Crystal & Symmetry & System & Functional & Remark & Result \\
\hline
Ba$_{3}$Mg$_{2}$Au$_{4}$In$_{2}$ & P-3m1 & - & ML-r2SCAN meta-GGA & - & shear modulus 12 GPa \\
monolayer PtTe2 on NbC(100) & - & - & ML-r2SCAN+rVV10 & - & unrelaxed work of separation 0.9 J/m² \\
Mg$_{2}$TlPd$_{12}$Pb & Pmma & (001) slab & ML-RPBE & - & adsorption energy of C by RPBE 2.4 eV \\
LaAu$_{2}$In$_{3}$ & C2/m & (100) slab & ML-r2SCAN meta-GGA & - & surface energy 0.8 J/m² \\
Cs$_{5}$In$_{5}$Br$_{9}$Cl$_{6}$ & P31m & - & ML-r2SCAN+rVV10 & - & mean electron effective mass 1.0 electron masses \\
AgZn on BP(110) & - & - & ML-r2SCAN with HSE06 band edges & this method failed a lab check & electron barrier 1.4 eV \\
Nb$_{6}$Si$_{2}$Ni$_{2}$Te$_{2}$S$_{13}$ & P6/mmm & (21-30) slab & ML-r2SCAN+D4 & - & surface energy 0.9 J/m² \\
Sr2CaGa2O6 & P-1 & (110) surface & ML-r2SCAN meta-GGA & - & surface energy 0.9 J/m² \\